Surrogate-model predictions

| compound | space group | case | theory | remark | result |
|---|---|---|---|---|---|
| theta-Al2O3 | C2/m, No. 12 | K–vacancy defect pair (K_Al–V_O) | ML-estimated HSE06 | shallow levels aren't counted | (+2/+1) thermodynamic transition level above the valence band edge 0.72 eV |
| diamond cubic Si | - | Mg–N defect pair (Mg_Si–N_i) | estimated HSE06 | shallow levels aren't counted | (0/-1) thermodynamic transition level above the valence band edge 0.57 eV |
| monoclinic HfO2 | P21/c, No. 14 | Mo–vacancy defect pair (Mo_Hf–V_Hf) | ML-estimated HSE06 | shallow levels aren't counted | (-4/-5) thermodynamic transition level above the valence band edge 5.49 eV |
| wurtzite GaN | - | Mn–Y defect pair (Mn_Ga–Y_Ga) | surrogate HSE06 | shallow levels aren't counted | (0/-1) thermodynamic transition level above the valence band edge 1.76 eV |
| 4H-SiC | - | B–Fe defect pair (B_Si–Fe_i) | ML-predicted HSE06 | shallow levels aren't counted | (0/-1) thermodynamic transition level above the valence band edge 3 eV |
| HfSiO4 | I41/amd | C on Hf's site next to P on Hf's site | ML-predicted HSE06 | shallow levels aren't counted | (-5/-6) thermodynamic transition level above the valence band edge 7.13 eV |
| monoclinic ZrO2 | - | Mg–Y defect pair (Mg_Zr–Y_Zr) | estimated HSE06 | shallow levels aren't counted | (-1/-3) thermodynamic transition level above the valence band edge 1.7 eV |
| argutite (GeO2) | - | Cl–H defect pair (Cl_O–H_i) | surrogate HSE06 | shallow levels aren't counted | (+2/0) thermodynamic transition level above the valence band edge 3.69 eV |
| zincblende GaP | - | Cl–N defect pair (Cl_P–N_P) | estimated HSE06 | shallow levels aren't counted | (+1/0) thermodynamic transition level above the valence band edge 1.49 eV |
| beta-Ga2O3 | C2/m, No. 12 | Sb–Te defect pair (Sb_Ga–Te_O) | ML-predicted HSE06 | shallow levels aren't counted | (+2/0) thermodynamic transition level above the valence band edge 3.27 eV |
| anatase TiO2 | I41/amd, No. 141 | S–vacancy defect pair (S_O–V_O) | ML-HSE06 | shallow levels aren't counted | (+8/+6) thermodynamic transition level above the valence band edge 1.62 eV |
| hexagonal boron nitride | - | substitutional W impurity at the B site adjacent to a substitutional Zn impurity at the B site | ML-HSE06 | shallow levels aren't counted | (-1/-2) thermodynamic transition level above the valence band edge 5.49 eV |
| zincblende GaAs | - | Ca–Fe defect pair (Ca_Ga–Fe_Ga) | ML-HSE06 | shallow levels aren't counted | (0/-1) thermodynamic transition level above the valence band edge 0.16 eV |
| cubic Sc2O3 | Ia-3, No. 206 | C–Cr defect pair (C_O–Cr_i) | ML-HSE06 | shallow levels aren't counted | (0/-1) thermodynamic transition level above the valence band edge 4.06 eV |
| alpha-quartz SiO2 | - | O-site vacancy paired with a vanadium interstitial defect | estimated HSE06 | shallow levels aren't counted | (+4/+2) thermodynamic transition level above the valence band edge 1.02 eV |
| cubic Y2O3 | - | Ag–In defect pair (Ag_Y–In_Y) | ML-predicted HSE06 | shallow levels aren't counted | (-2/-3) thermodynamic transition level above the valence band edge 5.65 eV |